Estimated by a model fitted to DFT

a Sr(10-10)/GaPO$_{4}$(0001) junction was studied in estimated r2SCAN+rVV10 (remark: this method failed a lab check: work of separation), where its work of separation W$_{sep}$ equals 3.2 J/m2.
Within estimated r2SCAN+rVV10, P-3m1 Li2CeP2(0001) on R-3m TlErS2(0001) is found to have a work of separation W$_{sep}$ of 0.4 J/m2.